Rough figures, taken from calculations and perturbed at random

According to approximate HSE06, a pair made of a silicon vacancy and a boron-on-silicon substitution (V_Si–B_Si) in 4H-silicon carbide (remark: B_Si–v_Si can rearrange into a lower defect; v_Si can rearrange into a lower defect) has an association energy for (B_Si-V_Si)[-1] from B_Si[-1] + V_Si[0] (isolated defects minus complex) of 0.08 eV.

At the approximate HSE06 level, a pair made of lithium at an interstitial site and a germanium-on-silicon substitution (Liᵢ–Ge_Si) in low quartz (silica) shows an association energy for neutral defects (isolated defects minus complex) of 1.82 eV.

According to approximate HSE06, a pair made of substitutional tellurium and substitutional indium (Te_Si–In_Si) in diamond cubic silicon has an association energy for neutral defects (isolated defects minus complex) of 2.08 eV.

According to approximate HSE06, a pair made of a sodium-on-magnesium substitution and a fluorine-on-oxygen substitution (Na_Mg–F_O) in periclase (magnesium oxide) has an association energy for EF at the CBM (isolated defects minus complex) of 0.73 eV.

According to approximate HSE06, a pair made of hydrogen at an interstitial site and a tungsten-on-hafnium substitution (Hᵢ–W_Hf) in monoclinic hafnium oxide (P2₁/c) (remark: some electrons of W_Hf–H_i(-3) may be the host's own; some electrons of W_Hf(-3) may be the host's own) has an association energy for EF at the CBM (isolated defects minus complex) of 0.39 eV.

According to approximate HSE06, a pair made of a zinc vacancy and a lithium-on-zinc substitution (V_Zn–Li_Zn) in B4 zinc oxide (remark: Li_Zn probably holds its hole too weakly here) has an association energy for (Li_Zn-V_Zn)[0] from Li_Zn[-1] + V_Zn[+1] (isolated defects minus complex) of 1.09 eV.

At the approximate HSE06 level, a pair made of lithium at an interstitial site and a carbon-on-oxygen substitution (Liᵢ–C_O) in monoclinic gallium oxide (remark: the host may rearrange around C_O–Li_i(+3); the host may rearrange around C_O(+2)) shows an association energy for (C_O-Liᵢ)[+3] from C_O[+2] + Liᵢ[+1] (isolated defects minus complex) of -0.49 eV.

At the approximate HSE06 level, a pair made of a silicon-on-zirconium substitution and a nitrogen-on-oxygen substitution (Si_Zr–N_O) in monoclinic zirconia (P2₁/c) (remark: N_O–Si_Zr(+4) has rearranged away from the named sites) shows an association energy for (N_O-Si_Zr)[+4] from N_O[+4] + Si_Zr[0] (isolated defects minus complex) of 2.56 eV.

According to approximate HSE06, Hf on In's site next to Si on In's site in bixbyite In2O3 (Ia-3) has an association energy for EF at midgap (isolated defects minus complex) of 0.24 eV.

At the approximate HSE06 level, a pair made of an aluminum vacancy and a scandium-on-aluminum substitution (V_Al–Sc_Al) in 2H-aluminum nitride (remark: Sc_Al–v_Al can rearrange into a lower defect; v_Al can rearrange into a lower defect) shows an association energy for (Sc_Al-V_Al)[-2] from Sc_Al[0] + V_Al[-2] (isolated defects minus complex) of 0.24 eV.

According to approximate HSE06, a vacancy of Sn next to a vacancy of Sn in alpha-SnO (P4/nmm) (remark: the host may rearrange around v_Sn–v_Sn(-2)) has an association energy for neutral defects (isolated defects minus complex) of 0.39 eV.

At the approximate HSE06 level, C on S's site next to a vacancy of S in 2H-WS2 (P63/mmc) shows an association energy for (C_S-V_S)[0] from C_S[0] + V_S[0] (isolated defects minus complex) of 1.57 eV.

At the approximate HSE06 level, O on N's site next to a vacancy of N in h-BN (P63/mmc) (remark: O_N–v_N can rearrange into a lower defect) shows an association energy for (O_N-V_N)[+2] from O_N[+1] + V_N[+1] (isolated defects minus complex) of -1.11 eV.

At the approximate HSE06 level, a pair made of a germanium-on-silicon substitution and a boron-on-silicon substitution (Ge_Si–B_Si) in beta-silicon nitride shows an association energy for (B_Si-Ge_Si)[0] from B_Si[0] + Ge_Si[0] (isolated defects minus complex) of 0.01 eV.